## orthorhombic SrCuIn₂(130) surface (Cmcm, No. 63)
ML-r2SCAN results
surface energy γ: 0.70 J/m2

## orthorhombic Sc₂SnO₄(001) surface (Fddd, No. 70)
ML-r2SCAN results
surface energy γ: 0.46 J/m2

## monoclinic KAsS₂(010) surface (Cc, No. 9)
ML-r2SCAN results
surface energy γ: 0.19 J/m2

## tetragonal Sc₃Ta₄(110) surface (P4/mmm, No. 123)
ML-r2SCAN results
surface energy γ: 1.67 J/m2

## monoclinic ordered Ba₀.₅Sr₀.₅Be₂S₃(110) surface (Cc, No. 9)
ML-r2SCAN results
surface energy γ: 0.55 J/m2

## rhombohedral Rb₂Pt(BrO₃)₆(011̄2) surface (R3̄, No. 148)
ML-r2SCAN results
surface energy γ: 0.19 J/m2

## orthorhombic Zn₂HfO₄(001) surface (Pccm, No. 49)
ML-r2SCAN results
surface energy γ: 0.95 J/m2

## cubic W₃₁Ga(111) surface (Fm3̄m, No. 225)
ML-r2SCAN results
surface energy γ: 3.57 J/m2

## rhombohedral Mg₃In₄(32̄1̄2) surface (R3̄, No. 148)
ML-r²SCAN+rVV10 results
surface energy γ: 0.63 J/m2

## U3BAs (Pm-3m), (110) surface
ML-r2SCAN results
surface energy γ: 1.48 J/m2

## monoclinic Rb₂Zn₂ThSeS₄(201̄) surface (C2/m, No. 12)
ML-r2SCAN results
surface energy γ: 0.28 J/m2

## NbBe12 (Cmcm), (101) surface
ML-r2SCAN results
surface energy γ: 2.54 J/m2

## Mg2HgP2Se2S4 (R-3m), (12-32) surface
ML-r²SCAN+rVV10 results
surface energy γ: 0.42 J/m2

## hexagonal Mg₄ZnCo₃Ge₄(0001) surface (P6₃/mmc, No. 194)
ML-r2SCAN results
surface energy γ: 0.98 J/m2

## monoclinic Al₂Mo₂O₉(011) surface (P2₁/c, No. 14)
ML-r2SCAN results
surface energy γ: 0.57 J/m2

## triclinic Ag₂Co(SeO₄)F₃(11̄0) surface (P1, No. 1)
ML-r2SCAN results
surface energy γ: 0.33 J/m2

## triclinic BiRh₃(NO₂)₄(NO₃)₁₆(001) surface (P1̄, No. 2)
ML-r²SCAN+rVV10 results
surface energy γ: 0.20 J/m2

## monoclinic Y₂PdO₅(100) surface (C2/c, No. 15)
ML-r2SCAN results
surface energy γ: 1.17 J/m2

## cubic LiNi₇(110) surface (Fm3̄m, No. 225)
ML-r2SCAN results
surface energy γ: 2.20 J/m2

## Tl2GeTe4 (Pnma), (101) surface
ML-r²SCAN+rVV10 results
surface energy γ: 0.29 J/m2

## trigonal Hg₂Ti₅Te₈(0001) surface (P3̄m1, No. 164)
ML-PBEsol results
surface energy γ: 0.14 J/m2

## trigonal Y₂AlTe₂(0001) surface (P3̄m1, No. 164)
ML-r²SCAN+rVV10 results
surface energy γ: 0.13 J/m2

## cubic Sc₄PtGa(311) surface (F4̄3m, No. 216)
ML-r2SCAN results
surface energy γ: 1.45 J/m2

## orthorhombic Hf₈Zr₈Cu₇AgRh₈(001) surface (Fmm2, No. 42)
ML-r2SCAN results
surface energy γ: 1.83 J/m2